{"compound": "Pd₅Sr₅Te₄", "space_group": "C2/c, monoclinic", "method": "ML-r2SCAN", "room-temperature resistivity [μΩ cm]": 82}
{"compound": "Y3Au3Bi4", "space_group": "I-43d", "system": "Zr on Y's site, in the growth that favours it most", "method": "ML-r²SCAN+rVV10 with HSE06 band edges", "remark": "further charges may be stable", "defect formation enthalpy with the Fermi energy at midgap [eV]": 0.7}
{"compound": "crystalline Ag₃Cu on a-HfO₂", "method": "ML-r2SCAN", "remark": "a learned potential made the glass; this method failed a lab check", "gate electrode EWF [eV]": 4.3}
{"compound": "nickel silver phosphide (Ni₅AgP)", "space_group": "P4/mmm, tetragonal", "method": "ML-PBEsol+SOC", "room-temperature resistivity [μΩ cm]": 16}